Calculated results with some random noise added

approximate HSE06 run on bixbyite In2O3 (Ia-3), C on O's site next to W on In's site (remark: a level of C_O–W_In may be missing) finished: pair binding energy (neutral pair from neutral constituents, energy cost of separating the pair) = 2.54 eV
approximate HSE06 run on cubic AsB, nearest-neighbor C_{As}–Be_{B} pair finished: pair binding energy (Be_{B}′ + C_{As}′ + h⁺ ⇌ (Be_{B}–C_{As})′, energy cost of separating the pair) = 0.75 eV
approximate HSE06 run on ferroelectric orthorhombic HfO₂, nearest-neighbor Zr_{Hf}–Al_{Hf} pair finished: pair binding energy (Al_{Hf}× + Zr_{Hf}× ⇌ (Al_{Hf}–Zr_{Hf})×, energy cost of separating the pair) = -0.04 eV
approximate HSE06 run on wurtzite GaN (P63mc), Be on Ga's site next to a vacancy of Ga (remark: Be_Ga–v_Ga can rearrange into a lower defect) finished: ε(−2/−3) − E_v = 2.23 eV